# A fitted model's guesses for possibly hypothetical materials (not first-principles results)

Ba7 Co16 O32 Sr1 (C2/c) by ML-r2SCAN+rVV10 -> estimated band gap Eg 0.60 eV
Cu3 Sb1 Zn2 (P4/mmm) by ML-DFT-r2SCAN -> estimated band gap Eg 0.00 eV